Values estimated by a neural network for real and hypothetical materials (not simulated directly):

Calculations on LaH2(110) (Fm-3m) on a PdSb2(100) (Pa-3) substrate with ML-r2SCAN+rVV10 (remark: this method failed a lab check) yield a work of separation W_sep of 1.63 J/m^2.
Calculations on Zr(10-11) (P63/mmc) on a TaVO5(100) (Pnma) substrate with ML-r2SCAN+rVV10 (remark: this method failed a lab check) yield a work of separation W_sep of 3.11 J/m^2.
Calculations on BaWO4(001) (I41/a) on an AlInP2(100) (P-4m2) [zincblende (110)] substrate with ML-r2SCAN+rVV10 (remark: this method failed a lab check) yield a work of separation W_sep of 0.82 J/m^2.
With ML-r2SCAN+rVV10, we obtain for BaTiO3(11-20) (R3m) on a CaO2(001) (I4/mmm) substrate (remark: this method failed a lab check) a work of separation W_sep of 0.67 J/m^2.
With ML-r2SCAN+rVV10, we obtain for YPO4(110) (I41/amd) on an Ag(100) (Fm-3m) substrate (remark: this method failed a lab check) a work of separation W_sep of 0.66 J/m^2.
Calculations on Fd-3m Ge(110) on I-4 Ni3P(110) with ML-r2SCAN+rVV10 (remark: this method failed a lab check) yield a work of separation W_sep of 2.02 J/m^2.
With ML-r2SCAN+rVV10, we obtain for P42/mnm TaO2(110) on P63/mmc Dy(0001) (remark: this method failed a lab check) a work of separation W_sep of 2.93 J/m^2.
With ML-r2SCAN+rVV10, we obtain for CdZnTe2(100) (P-4m2) [zincblende (110)] on a CaZrO3(010) (Pnma) substrate (remark: this method failed a lab check) a work of separation W_sep of 0.59 J/m^2.
With ML-r2SCAN+rVV10, we obtain for Nb6C5(11-1) (C2/m) on a ScPt3(100) (Pm-3m) substrate (remark: this method failed a lab check) a work of separation W_sep of 3.93 J/m^2.
Calculations on ScNiSb(110) (F-43m) on a TiNiSn(110) (F-43m) substrate with ML-r2SCAN+rVV10 (remark: this method failed a lab check) yield a work of separation W_sep of 3.59 J/m^2.
With ML-r2SCAN+rVV10, we obtain for YSi(001) (Cmcm) on a LuS(100) (Fm-3m) substrate, fit 2 (remark: this method failed a lab check) a work of separation W_sep of 1.24 J/m^2.
With ML-r2SCAN+rVV10, we obtain for RuAl(110) (Pm-3m) on an In2O3(110) (Ia-3) substrate (remark: this method failed a lab check) a work of separation W_sep of 2.23 J/m^2.